Estimates, from a fitted model

ML-estimated coefficient of thermal conductivity [W m⁻¹ K⁻¹]
Li2TeRuO6: 4.2
HgP2H2F14: 1.0
PF3: 1.7
NaAg5Te3: 0.22
DyAl8Cu4: 35
Li6CaO4: 7.0
CsCu2AuO3F2: 1.6
GeTe0.2O1.8: 6.3
SeF8C4I2: 1.2
LaSiTe3: 0.72
LaZnSO: 2.5
Ca0.7Sr0.3F2: 4.0
Br2.4CsI1.6In: 0.36
NiCoSb: 23
HoNiBi0.92Ga0.08: 2.5
LaMoS3: 2.2
BaZrAl2Se6: 0.70
CsAsS2 [P21/c]: 1.0
KCdSb: 1.6
rubidium orthovanadate: 1.1
LaSbS [Pnma]: 10
cesium gadolinium sulfate: 2.2
Rb2KI3: 1.3
Na2CrGaO4: 4.4
Rb2Ge2S5: 1.1
LiCdMg: 72
Ta0.35Ga2Mo0.65: 6.6
cesium magnesium fluoride: 2.3
Lu3Ga5O12: 7.4
Na0.99Fe0.47Ni0.53O2: 5.7
LiY0.77Lu0.23F4: 4.4
Sn0.22Pb0.78S: 0.68